Machine-learning estimates, not calculations

Compound & Theory & Remark & W_sep [J m-2] \\
\hline
tetragonal MoSi2 (101)/cubic Pb (111) junction & estimated r2SCAN+rVV10 & - & 1.63 \\
P63/mmc AuSn(10-11) on P3121 BeF2(10-11) & estimated r2SCAN+rVV10 & this method failed a lab check: work of separation & 0.49 \\